compound & space group & theory & electron effective mass m* [m₀] \\
\hline
Cs4MnBr6 & R-3c & ML-r2SCAN+U+rVV10 & 0.4 \\
cerium beryllium chromium sulfide Ce₃BeCrS₇ & P6₃ & ML-DFT (r2SCAN) & 8 \\
strontium calcium gallium oxide Sr₃CaGa₂O₈ & C2/m & ML-DFT (r2SCAN) & 1.0 \\
aluminum vanadium molybdenum oxide AlVMoO₇ & Pnma & ML-DFT (r2SCAN) & 6 \\
barium hafnium oxide Ba₂Hf₃O₈ & C2/m & ML-DFT (r2SCAN) & 0.9 \\
FeC₄N₁₀H₁₀I₂ & P1̄ & ML-r2SCAN+rVV10 & 12 \\
niobium oxide Nb₂O₅ & P2₁/m & ML-r2SCAN+rVV10 & 1.2 \\
Co₂O₆TcTe & P2₁/m & ML-DFT (r2SCAN) & 5 \\
copper magnesium zinc telluride Cu₂Mg₇Zn₁₉Te₂₇ & Imm2 & ML-r2SCAN+rVV10 & 0.15 \\
Br₂ClHgK & C2 & ML-r2SCAN+rVV10 & 0.5 \\
barium lead titanium oxide BaPbTi₂O₆ & Amm2 & ML-DFT (r2SCAN) & 1.0 \\
H₆C₇Cl₂O & P1̄ & ML-r2SCAN+rVV10 & 5 \\
SrCo3(CO3)4 & R3 & ML-r2SCAN+U & 25 \\
thallium lead yttrium iodide TlPbYI₆ & P3̄1c & ML-r2SCAN+rVV10 & 1.4 \\
C2H8CdCl3N & P21/c & ML-r2SCAN+rVV10 & 0.8 \\
yttrium iron platinum oxide YFePtO₅ & P2₁/c & ML-r2SCAN+U & 6 \\
HfO₈Si₂Th & I4̄m2 & ML-DFT (r2SCAN) & 4 \\
Ca₂MgMoO₉W & Cmm2 & ML-DFT (r2SCAN) & 2.3 \\
Sr2Y2Al3TaO12 & Pc & ML-DFT (r2SCAN) & 3 \\
MgZnSi2As4 & P-4m2 & ML-HSE06 with spin-orbit coupling where it matters, over all directions & 0.18 \\
lithium magnesium sulfide Li₂MgS₂ & Ibam & ML-DFT (r2SCAN) & 0.4 \\
FKO₅Pa₂ & P4/mmm & ML-DFT (r2SCAN) & 14 \\
rubidium lanthanum yttrium sulfide Rb₃La₂YS₆ & Pc & ML-r2SCAN+rVV10 & 0.7 \\
GeO₄RaY & P3₁12 & ML-r2SCAN+U & 1.1 \\